These calculated values have been blurred a little, so none is exact

approximate HSE06 run on polar orthorhombic HfO2, single Ta atom replacing Hf paired with Zr occupying one Hf site at nearest-neighbour distance (remark: some electrons of Ta_Hf–Zr_Hf(-4) may be the host's own; some electrons of Ta_Hf–Zr_Hf(-5) may be the host's own; Ta_Hf–Zr_Hf(-5) may not be converged) finished: position of the -4/-5 level above the VBM = 5.86 eV